Estimated by a model fitted to DFT

According to surrogate r2SCAN+rVV10, an orthorhombic Ni2Ge(100)/rhombohedral BaGeF6(10-10) junction (remark: this method failed a lab check: work of separation) has a work of separation of 0.5 J m⁻².